Machine-learning estimates, not calculations

I4/mmm SrGa$_{4}$ (101) grown on Im-3m Mo (110) | surrogate r²SCAN+rVV10 | work of separation 3.38 J/m²
P6$_{3}$/mmc Ti$_{2}$InN (0001) grown on R-3m YOF (0001) | surrogate r²SCAN+rVV10 (remark: this method failed a lab check: work of separation) | work of separation 0.9 J/m²
Immm Nb3B4(001) on Cmcm Ca3VN3(100) | surrogate r²SCAN+rVV10 (remark: this method failed a lab check: work of separation) | work of separation 1.26 J/m²
R-3m CuRhO2(10-14) on P-3m1 AgScSe2(10-10) | surrogate r²SCAN+rVV10 | work of separation 2.45 J/m²